formula	space group	system	method	remark	result
BaY4Mg2Si6O21	P-1	-	ML-r²SCAN	-	effective mass of holes 10.9 m_e
PuWO$_6$	No. 148	-	ML-r2SCAN+U, with HSE06's ε∞	-	static relative permittivity 75
Sb2GeSe5	C2/m	-	ML-r2SCAN+rVV10	-	predicted electronic band gap 0.50 eV
Tl$_2$BiYS$_4$	No. 10	-	ML-HSE	-	predicted electronic band gap 1.15 eV
HfRu on top of ZnO(000-1)	-	-	ML-r2SCAN with HSE06 band edges	this method failed a lab check	n-type barrier height 0.24 eV
amorphous gallium-selenium-sulfur (25 at.% Ga, 69 at.% Se and 6 at.% S)	-	-	ML-r²SCAN	a learned potential made the glass	zero-frequency dielectric constant 11.2
K8Al21In3As16Se16	Cmcm	Cr on Al's site	ML-HSE	further charges may be stable	transition level ε(0/-) measured from the VBM 1.01 eV
Mg$_2$CrO$_4$	No. 227	-	ML-r²SCAN	-	ΔE$_f$ -2.59 eV/atom
Ca$_3$YVCoO$_8$	No. 2	for T = 300 K	ML-r2SCAN+U	-	lattice thermal conductivity κ$_l$ in the absence of isotopic disorder 3.08 W/m-K
SrLaZnTaO$_6$	No. 4	-	ML-r²SCAN	-	predicted electronic band gap 4.42 eV
Si$_3$Ge(112) [P-4m2] [diamond structure (110)]/AcOBr(001) [P4/nmm]	-	-	ML-r2SCAN+rVV10 with HSE06 band edges	-	valence-band edge of Si$_3$Ge above that of AcOBr 2.50 eV
Mg$_3$Al$_2$ZnIr$_3$	No. 189	-	ML-r²SCAN	-	free-carrier plasma frequency 4.40 eV